Machine-learning estimates, not calculations

ML-r²SCAN+rVV10 run on Fd-3m ZrMo2(110)/R-3c NdAlO3(10-14) interface (remark: this method failed a lab check: work of separation) finished: work of separation = 2.56 J/m²